Mo₄Co₃Ni in P4/mmm, tetragonal | ML-DFT-r2SCAN | interband contribution to ε_2 at 1 eV: 57
Y₂ScNbCo₄Ag₇ in I4/mmm, tetragonal | ML-DFT-r2SCAN | interband contribution to ε_2 at 1 eV: 35.1
PrCoSi₂ in Cmcm, orthorhombic | ML-DFT-r2SCAN | interband contribution to ε_2 at 1 eV: 23.0
Zr12P7 in Fmmm | ML-DFT-r2SCAN | interband contribution to ε_2 at 1 eV: 40.8
Pt2ZnIn2 in P-3m1 | ML-DFT-r2SCAN | interband contribution to ε_2 at 1 eV: 11.9
Cs₂Yb₂SbSi in P4mm, tetragonal | ML-r²SCAN+rVV10 | interband contribution to ε_2 at 1 eV: 4.38
Y₃Ir₂LaIn₂Sn in Amm2, orthorhombic | ML-DFT-r2SCAN | interband contribution to ε_2 at 1 eV: 29.2
NiRh2Pt2 in I4/mmm | ML-DFT-r2SCAN | interband contribution to ε_2 at 1 eV: 67
CaPt₄Sn₆ in I-42m, tetragonal | ML-DFT-r2SCAN | interband contribution to ε_2 at 1 eV: 27.1
WNi9Zn2 in I4/mmm | ML-DFT-r2SCAN | interband contribution to ε_2 at 1 eV: 67
Pr₂ScTi₂InTeC₃ in P4/mmm, tetragonal | ML-DFT-r2SCAN | interband contribution to ε_2 at 1 eV: 21.4
YMg2In4Ag in R-3m | ML-DFT-r2SCAN | interband contribution to ε_2 at 1 eV: 52.0